README: all listed values are machine-learned estimates of what the stated method would give and should not be cited as calculations or measurements. Some random noise has been added.

We report the surrogate r2SCAN+rVV10 relaxed separation energy per unit area for the Cu(001)/shcherbinaite-type V2O5(001) interface with S at 13.1 atoms per nm² (remark: this method failed a lab check: a work of adhesion's change between two substrates) as 0.3 J/m2.
Our surrogate r2SCAN+rVV10 estimate of the work of adhesion (energy per area to part the interface into relaxed surfaces, leaving the impurity where the energy is lower) for a layer of Cu(111) on a substrate of Ru-ended RuSi(111) (caesium chloride structure) with 2.0e14 H atoms per square centimetre sandwiched between them (remark: this method has passed no lab check, and failed one on pairs that react) is 3.0 J/m².
Going by surrogate r2SCAN+rVV10, the work of separation after relaxation for a layer of Mg(0001) on a substrate of Hf-ended orthorhombic perovskite-type SrHfO3(101) with C at a dose of 3.8e14 cm^-2 sandwiched between them (remark: this method failed a lab check: a work of adhesion's change between two substrates) should be about 1.4 J/m².
For the Rh(001)/quartz-type SiO2(0001) interface after the addition of O at a dose of 2.9e14 cm^-2 (remark: not checked against measurements), surrogate r2SCAN gives the relaxed separation work (lower of the values for leaving the impurity on the film or on the substrate) as 0.1 J/m².
Applied to Ta(110) on tetragonal zirconia-type HfO2(001) with H at a dose of 7.9e14 cm^-2 trapped beneath the film (remark: this method failed a lab check: a work of adhesion's change between two substrates), surrogate r2SCAN+rVV10 gives the relaxed separation energy per unit area as about 1.8 J/m².
For the interfacial work of separation for the Nb(110)/Ta-ended TaN(0001) (tungsten carbide structure) junction incorporating 5.2e14 atoms/cm² of C (remark: not checked against measurements), the surrogate r2SCAN value is 6.2 J/m².
Surrogate r2SCAN relaxed film-substrate work of separation for Ta2O5(100) (B-type pentoxide structure) coated with Sn(100), with 12.2 atoms/nm² of Si at the boundary (remark: not checked against measurements): 0.5 J/m2.
Method: surrogate r2SCAN; property: relaxed work of adhesion; structure: an interface holding B at 10.8 atoms per nm² between Mo(110) and rock salt-type CaO(110) (remark: not checked against measurements); value: 2.7 J/m2.
The surrogate r2SCAN+rVV10 result for the work of separation of the Rh(001)/MgGa2O4(001) (spinel structure) interface with 5.8e14 atoms/cm² of Zr (remark: this method failed a lab check: a work of adhesion's change between two substrates) is about 2.17 J/m2.
Method: surrogate r2SCAN; property: relaxed work of separation (cost per unit area of detaching the film, with the impurity on the more favourable face); structure: Pt(111) on lithium niobate-type LiNbO3(11-20) with 6.1 Cl atoms per square nanometre trapped beneath the film (remark: not checked against measurements); value: 0.03 J/m².
The value we adopt for the surrogate r2SCAN film-substrate work of separation (including relaxation, with the impurity remaining on the surface where it is more stable) of the TiN(001)/TiO2(100) (rutile structure) stack with F at a dose of 9.9e14 cm^-2 between the layers (remark: not checked against measurements) is 0.30 J/m2.
Using surrogate r2SCAN+rVV10, we find that the relaxed adhesion energy (work per area to split the interface, minimized over which surface keeps the impurity) for the Ga(010)/FeSi-type CoSi(001) stack with an amount of Zr equivalent to 3/4 ML between the layers (remark: this method has passed no lab check, and failed one on pairs that react) is 3.1 J/m².
[surrogate r2SCAN+rVV10] The film-substrate work of separation (including relaxation, with the impurity remaining on the surface where it is more stable) for an overlayer of Rh(111) on Sr-ended orthorhombic perovskite-type SrHfO3(101) with 9.0 atoms of Si per square nanometre at the buried interface (remark: this method failed a lab check: a work of adhesion's change between two substrates) is 2.0 J/m2.
Within the surrogate r2SCAN approximation, the film-substrate work of separation (including relaxation, with the impurity remaining on the surface where it is more stable) for rutile-type IrO2(100) covered first with a sheet density of 5.9e14 F atoms per cm² and then with Au(001) (remark: not checked against measurements) takes the value 1.2 J/m².
The surrogate r2SCAN functional places the work of separation for the interface between Al(111) and LaB6(111) (calcium hexaboride structure) containing F at an areal density of 4.5 nm^-2 (remark: not checked against measurements) at 0.5 J/m².
Question: For the NiAl(110)/TiB(210) (FeB structure) interface after the addition of 11.5 O atoms per square nanometre (remark: not checked against measurements), what is the interfacial work of separation in surrogate r2SCAN? Answer: 0.56 J/m2.
